Zr$_2$Nb (space group P4/nmm) by ML-DFT-r2SCAN => bulk elastic modulus 104 GPa